Surrogate-model predictions for materials that may not exist:

ML-r²SCAN+rVV10 predicts that monolayer BiOBr on Pd(110) has an unrelaxed work of separation W_sep of 0.8 J m⁻². ML-DFT (r2SCAN) gives the a-HfO2–Cr3Si interface (remark: a learned potential made the glass) an unrelaxed work of separation of 2.4 J m⁻².